Na2Sr3O6 (space group C2/m) was studied in ML-DFT-HSE06, where its estimated band gap equals 4.24 eV.
GaVO4 (space group C2/m) was studied in ML-DFT-r2SCAN, where its α_V/3 at 300 K equals 7.4 ppm/K.